Estimates from a network trained on simulations for real and hypothetical materials (not first-principles results).

When F_i migration in KTlBiF6 in P31c (ion charge: -1, path: the easiest) is calculated with ML-r2SCAN on a learned potential's paths, the Em is 0.45 eV.
When calcium vacancy (V_Ca) diffusion in Ca5As8 in C2/m (ion charge: 2, path: the easiest) is calculated with ML-HSE06 on a learned potential's paths, the Em is 1.20 eV.
When oxygen vacancy (V_O) diffusion in rocksalt cupric oxide (ion charge: -2, path: the easiest) is calculated with ML-r2SCAN+U on a learned potential's paths, the Em is 1.50 eV.
When Cu_i migration in Cu2GeTe3 (copper germanium telluride) in Imm2 (path: the easiest) is calculated with ML-r2SCAN on a learned potential's paths, the Em is 0.17 eV.
When bismuth vacancy (V_Bi) diffusion in CuSnBi in F-43m (path: the easiest) is calculated with ML-r2SCAN on a learned potential's paths, the Em is 0.84 eV.
When Cu_i migration in CuSe (copper(II) selenide) in P6_3/mmc (path: the easiest) is calculated with ML-r2SCAN on a learned potential's paths, the Em is 0.22 eV.
When Te_i migration in CdBeTe2 in Cc (path: the easiest) is calculated with ML-r2SCAN+rVV10 on a learned potential's paths, the Em is 0.13 eV.
We ran ML-r2SCAN+rVV10 on a learned potential's paths on Ti migration by the interstitial mechanism in Li2DyTiCl9 in Cmc21 (charge: 1, path: the easiest) and found that its Em is 1.28 eV.
We ran ML-r2SCAN on a learned potential's paths on Ca migration by the interstitial mechanism in Ca3Mg3Al6V2Si4O28 in P-1 (charge: 2, path: the easiest) and found that its Em is 0.83 eV.
We ran ML-HSE06 on a learned potential's paths on N migration by the vacancy mechanism in InAuN2 in Pmc21 (charge: -3, path: the easiest) and found that its Em is 1.51 eV.
We ran ML-r2SCAN+rVV10 on a learned potential's paths on germanium vacancy (V_Ge) diffusion in GeS (germanium monosulfide) in R3m (ion charge: 2, path: the easiest) and found that its Em is 1.02 eV.
When Mg migration by the vacancy mechanism in Cs2CaMgCl6 in Fm-3m (charge: 1, path: the easiest) is calculated with ML-HSE06 on a learned potential's paths, the Em is 1.53 eV.
We ran ML-HSE06 on a learned potential's paths on Mg_i migration in Ba2MgS3 in Pnma (ion charge: 2, path: the easiest) and found that its Em is 0.75 eV.
When yttrium vacancy (V_Y) diffusion in Y5Ru2O12 in C2 (ion charge: 3, path: the easiest) is calculated with ML-r2SCAN+U on a learned potential's paths, the Em is 2.70 eV.
When Se migration by the interstitial mechanism in CdMgSe2 in P3m1 (path: the easiest) is calculated with ML-r2SCAN+rVV10 on a learned potential's paths, the Em is 0.37 eV.
We ran ML-r2SCAN on a learned potential's paths on oxygen vacancy (V_O) diffusion in Sb2Zn2O7 in Fd-3m (ion charge: -2, path: the easiest) and found that its Em is 1.05 eV.
When Na_i migration in NaCl·H2O in Cmcm (ion charge: 1, path: the easiest) is calculated with ML-r2SCAN on a learned potential's paths, the Em is 0.28 eV.
We ran ML-r2SCAN on a learned potential's paths on F_i migration in Sr2Ca3Mn2F18 in R3c (ion charge: -1, path: the easiest) and found that its Em is 0.42 eV.
When Be migration by the vacancy mechanism in BeHfN2 in Pna21 (charge: 2, path: the easiest) is calculated with ML-r2SCAN on a learned potential's paths, the Em is 1.61 eV.
When Nd migration by the interstitial mechanism in NdAlBi2 in C2221 (charge: 3, path: the easiest) is calculated with ML-r2SCAN+rVV10 on a learned potential's paths, the Em is 0.64 eV.
We ran ML-r2SCAN+rVV10 on a learned potential's paths on Tl_i migration in Tl2B2Se7 in C2/c (ion charge: 1, path: the easiest) and found that its Em is 0.33 eV.
We ran ML-r2SCAN on a learned potential's paths on platinum vacancy (V_Pt) diffusion in Re8OsPt in Pm (path: the easiest) and found that its Em is 3.14 eV.
We ran ML-r2SCAN on a learned potential's paths on O migration by the vacancy mechanism in C12H21ClN2O in P-1 (charge: -2, path: the easiest) and found that its Em is 1.19 eV.
When Sc migration by the vacancy mechanism in ScKr2F7 in P4mm (charge: 1, path: the easiest) is calculated with ML-r2SCAN on a learned potential's paths, the Em is 1.89 eV.
When tellurium vacancy (Vac_Te) diffusion in V3Te4 in C2/m (path: the easiest) is calculated with ML-r2SCAN on a learned potential's paths, the Em is 1.20 eV.
When Y_i migration in Y3Ga2 in I222 (path: the easiest) is calculated with ML-r2SCAN on a learned potential's paths, the Em is 0.43 eV.
When iron vacancy (V_Fe) diffusion in La2Fe2GeSi in Cm (path: the easiest) is calculated with ML-r2SCAN on a learned potential's paths, the Em is 1.27 eV.
When Zn migration by the interstitial mechanism in Au2Zn3 in Fdd2 (path: the easiest) is calculated with ML-r2SCAN on a learned potential's paths, the Em is 0.08 eV.
We ran ML-r2SCAN+rVV10 on a learned potential's paths on Mg migration by the interstitial mechanism in MgCu3Te4 in P-43m (charge: 2, path: the easiest) and found that its Em is 0.44 eV.
When As migration by the vacancy mechanism in Sr3Nb2As4 in Pmn21 (path: the easiest) is calculated with ML-r2SCAN on a learned potential's paths, the Em is 1.40 eV.
When Sr_i migration in Sr2Sb2O7 (strontium pyroantimonate) in P-1 (ion charge: 1, path: the easiest) is calculated with ML-r2SCAN on a learned potential's paths, the Em is 0.92 eV.
When Sc_i migration in Sc3InSe6 in I4_1/amd (ion charge: 1, path: the easiest) is calculated with ML-HSE06 on a learned potential's paths, the Em is 1.61 eV.